Q: What does ML-r2SCAN meta-GGA give for Sr6Zn4Co7Cu (Fmmm)?
A: The volume dependence of the magnetic moment, ∂ln m/∂ln V is 0.55.

Q: What does ML-r2SCAN meta-GGA give for Cr3Ga (Pm-3n)?
A: The volume dependence of the magnetic moment, ∂ln m/∂ln V is 1.11.

Q: What does ML-r2SCAN+U give for MgZn3Ni2Pb3O12 (Cmcm)?
A: The volume dependence of the magnetic moment, ∂ln m/∂ln V is 0.03.

Q: What does ML-r2SCAN+U give for Sr16Mn11Pt2O42 (P4_32_12)?
A: The volume dependence of the magnetic moment, ∂ln m/∂ln V is 0.37.

Task: estimate the ML-r2SCAN+U result for Y2NiO4 (P42/ncm).
Answer: volume dependence of the magnetic moment, ∂ln m/∂ln V 0.09

Task: estimate the ML-r2SCAN+rVV10 result for Y2ScZnNi2Sb3 (P4/mmm).
Answer: volume dependence of the magnetic moment, ∂ln m/∂ln V 2.60

Task: estimate the ML-r2SCAN meta-GGA result for CoPt2Ir (P4/mmm).
Answer: volume dependence of the magnetic moment, ∂ln m/∂ln V 0.61

Task: estimate the ML-r2SCAN meta-GGA result for Pt6IrTe2 (P-62m).
Answer: volume dependence of the magnetic moment, ∂ln m/∂ln V 4.19

Task: estimate the ML-r2SCAN meta-GGA result for MoCo2Cu (C2/m).
Answer: volume dependence of the magnetic moment, ∂ln m/∂ln V 2.00

Task: estimate the ML-r2SCAN meta-GGA result for Cu3Ni2Pt3Rh4Au2 (Imm2).
Answer: volume dependence of the magnetic moment, ∂ln m/∂ln V 1.30

Q: What does ML-r2SCAN+rVV10 give for Ba2AlCrSe5 (Cmc21)?
A: The volume dependence of the magnetic moment, ∂ln m/∂ln V is 0.22.

Q: What does ML-r2SCAN+rVV10 give for Ba2InCrSe5 (Cmc2_1)?
A: The volume dependence of the magnetic moment, ∂ln m/∂ln V is 0.21.

Q: What does ML-r2SCAN meta-GGA give for AlGa3Ni2Ag2N2 (Pm)?
A: The volume dependence of the magnetic moment, ∂ln m/∂ln V is 3.70.

Q: What does ML-r2SCAN+rVV10 give for PrCoGa (P4/nmm) (remark: 4f moments left out)?
A: The volume dependence of the magnetic moment, ∂ln m/∂ln V is 1.45.

Task: estimate the ML-r2SCAN meta-GGA result for Ca2RhIr3As4 (P-4m2).
Answer: volume dependence of the magnetic moment, ∂ln m/∂ln V 3.48

Q: What does ML-r2SCAN meta-GGA give for CuB2O4 (I-42d)?
A: The volume dependence of the magnetic moment, ∂ln m/∂ln V is 0.00.